Machine-learning estimates, not calculations

Formula; Symmetry; System; Theory; Binding energy (positive if they attract) (Nb_Hf(0) + F_i(-1) → Nb_Hf–F_i(-1)) [eV]
monoclinic HfO2; P21/c; Nb on Hf's site next to interstitial F; ML-estimated HSE06; 0.14